Machine-learning estimates, not calculations

formula, method, remark, work of separation [J/m²]
SrSe(100) covered by MoP₂(010), surrogate r2SCAN+rVV10, this method failed a lab check: work of separation, 0.51
B-terminated ScB₂(0001) (aluminium diboride type)/V(110) interface, surrogate r2SCAN+rVV10, "this method has passed no lab check, and failed one on pairs that react", 6.99